formula  symmetry  functional  remark  highest zone-center phonon [cm⁻¹]
CaFeO4Sn  Imma  ML-r2SCAN+U  without LO-TO splitting  630